Estimates, from a fitted model

ML-estimated Debye θ [K]:
P63/mmc C2O: 295
Hf1.04Mn1.06P0.81Pd0.09: 381
Ta2Si1.16V2.84: 392
Ba2GeSe2S2: 196
I4/mmm NdNi3Al3: 404
R-3m NaTbSe2: 245
La3Co4Ge13: 342
Pbca As2Te5: 163
F-43m TlZrCu4: 297
KFeBr4: 128
Sr2PtH6: 316
YAl6Sn6: 274
Mo4Re2Se4.8Te3.2: 203
KScAlP2HO9: 557
Hf7Fe2Si4Ge4: 347
TiNb2Pd: 325
La5As3Se6O7: 258
LaFePO0.9F0.1: 360
YNaGe2: 296
Nd3GaTe: 205
Mo4Ga17.85S3.15: 289
MgS0.6O0.4: 586
Y3Zr5GeSb2P15: 392
EuCo1.52Ni0.48As2: 252
Ca2GeIn2: 246
Ru0.88Ir0.12Se2: 376
BaZn2Al9: 401
Y2S15Rh15: 346
KSi4H4N2ClO3: 345
O0.2S0.8: 194
YbTaCu2O6: 373
Y4IrTe: 218